# Predictions of a model fitted to DFT for real and hypothetical materials (not simulated directly)

According to ML-r²SCAN+rVV10 with HSE06 band edges, an orthorhombic SrSi6N8(100)/cubic Ge(111) heterostructure has a valence band lineup (film measured from the substrate) of -2.58 eV.

According to ML-r²SCAN+rVV10, ordered Hg0.25Mg0.75Te (I-42m) has an estimated band-gap energy of 1.86 eV.

At the ML-r²SCAN with HSE06 band edges level, La on Ba's site in BaCO3 (Pnma) (in the growth that favours it most) (remark: further charges may be stable) shows a ΔH_f (E_F = E_VBM + E_g/2) of -0.15 eV.

At the ML-DFT-HSE06 level, AgZnInSe3 (Cc) shows an estimated band-gap energy of 1.16 eV.

At the ML-DFT-r2SCAN level, the (310) surface of Ca3MgO4 (Pm-3m) shows a surface energy per unit area of 0.98 J/m².

At the ML-r²SCAN+D4 level, the (010) surface of PbReO4I (Pmn2_1) shows a valence band maximum below the vacuum level of 6.92 eV.

At the ML-DFT-HSE06 level, amorphous La–Sr–Si–O (19.5 at.% La, 14.5 at.% Sr, 7.5 at.% Si and 58.6 at.% O) (remark: a learned potential made the glass) shows an estimated band gap including tail states of 4.76 eV.

At the ML-r²SCAN+U level, the (001) surface of Cs7Zr7O12(O2)2 (Cmcm) shows a valence band maximum below the vacuum level of 1.89 eV.

At the ML-DFT-r2SCAN level, Ta8CoNiAgIr (P4/mcc) shows a heat of formation of -0.18 eV atom⁻¹.

At the ML-DFT-r2SCAN level, a CuS2/Si(111) Schottky junction shows an interface energy of -0.45 J/m².

At the ML-r²SCAN+rVV10 level, amorphous Ag57Ga26B10Sn7 oxide (remark: a learned potential made the glass) shows a ΔE_f of -1.38 eV atom⁻¹.

According to ML-HSE06 + SOC, the AlxGa1−xSb (x = 0.0625)–In0.6875Al0.125Ga0.1875As0.3125P0.6875 heterointerface grown on GaAs(110) (remark: this method failed a lab check) has a valence band lineup (first layer measured from the second layer) of 1.31 eV.